Calculated results with some random noise added

Within approximate HSE06, N occupying one O site and one Al atom in place of a host Hf atom on neighbouring sites in o-HfO2 [Pca21] is found to have a binding energy for all-neutral constituents of 1.69 eV.
The F_O-In_Ga pair in monoclinic Ga2O3 was studied in approximate HSE06, where its complex binding energy, F_O(+1) + In_Ga(0) → F_O–In_Ga(+1) equals -0.29 eV.
Si at a site normally held by Ga as a nearest neighbour of interstitial H in wurtzite GaN was studied in approximate HSE06, where its transition level above valence band (+2/0) equals 2.39 eV.